A machine-learned model estimated all of the following values to approximate the stated functional; they are not calculations or measurements. Some random noise has been added.

Property: binding energy (drop in energy from two distant neutral defects to one neutral pair); system: a single Ru interstitial and Li occupying one W site side by side in bulk 2H-WSe2; ML-HSE06 value: 3.86 eV.
Applied to Li on the Cu sublattice directly beside an interstitial Co atom in cuprite Cu2O, ML-HSE06 gives the neutral-pair binding energy as 0.7 eV.
Modelling an interstitial Mo atom directly beside the Cr_i defect in 3C-SiC (remark: all defects neutral) with ML-HSE06, one finds that the pair binding energy is 3.0 eV.
In this work, the neutral-pair binding energy for a complex of H on the O sublattice and the Ga_Sn substitutional defect at nearest-neighbour separation in rutile SnO2 at the ML-HSE06 level is 1.1 eV.
System: substitutional P on the O site as a nearest neighbour of a single Mo interstitial in bixbyite Sc2O3 (remark: all defects neutral); functional: ML-HSE06; binding energy: about 3.6 eV.
Estimated defect-pair binding energy (all species neutral, positive for attraction) for zinc-blende CdTe with a single Pt interstitial sitting right next to a single Fe interstitial (ML-HSE06): 1.21 eV.
Question: For a pair of adjacent defects in In2O3 (Ia-3) comprising the Hf interstitial and an interstitial O atom (remark: all defects neutral), what is the binding energy in ML-HSE06? Answer: about 3.9 eV.
Result for C substituting for O and a single Be atom replacing Al in adjacent positions in the θ-Al2O3 lattice, ML-HSE06 level, neutral-state binding energy: 0.6 eV.
Estimated association energy (energy released on pairing, with all species neutral) for an interstitial B atom adjacent to Al at an interstitial site in rock-salt MgO (ML-HSE06): about 4.0 eV.
Note on an interstitial W atom and H at an interstitial site side by side in ZrSiO4 (I41/amd): binding energy (cost of moving the two defects far apart, all species neutral) with ML-HSE06 is 1.60 eV.
[ML-HSE06] The binding energy for the first-neighbour pair formed by Pt at an interstitial site and the Ni interstitial in α-Al2O3 (remark: all defects neutral) is 2.3 eV.
This section concerns Cl at a site normally held by O next to substitutional Te on the O site in wurtzite BeO (remark: all defects neutral), whose pair binding energy in ML-HSE06 is -0.5 eV.
[ML-HSE06] The pairing energy (isolated neutral defects minus neutral pair, positive if bound) for interstitial H adjacent to a single F interstitial in BN (F-43m) is 4.27 eV.
The value we adopt for the ML-HSE06 defect-pair binding energy (all species neutral, positive for attraction) of the Ta_i defect immediately neighbouring a single Sc atom replacing Si in 4H-SiC is 2.80 eV.
